Surrogate-model predictions

film of tetragonal ZrO2(100) on hexagonal SrIn2P2(0001)
functional: surrogate r2SCAN+rVV10
ideal work of separation (W_sep): 0.84 J/m²

film of rock-salt CdO(100) on tetragonal MgF2(101)
functional: surrogate r2SCAN+rVV10
ideal work of separation (W_sep): 0.48 J/m²

film of hexagonal VB2(10-12) on cubic SiC2N4(100)
functional: surrogate r2SCAN+rVV10
remark: this method failed a lab check: work of separation
ideal work of separation (W_sep): 1.56 J/m²

P4/mmm FeNi(001) on R-3m PtTe(0001)
functional: surrogate r2SCAN+rVV10
ideal work of separation (W_sep): 1.67 J/m²